* CuAlSe2(110)/BaF2(110): ML-r2SCAN+rVV10 (remark: this method failed a lab check) work of separation W_sep 0.74 J m-2
* TiSi(001)/BiGaO3(010): ML-r2SCAN+rVV10 (remark: this method failed a lab check) work of separation W_sep 1.12 J m-2
* InTaO4(110)/KPrTe2(10-14): ML-r2SCAN+rVV10 (remark: this method failed a lab check) work of separation W_sep 0.84 J m-2
* W5Si3(101)/KF(100): ML-r2SCAN+rVV10 (remark: this method failed a lab check) work of separation W_sep 0.70 J m-2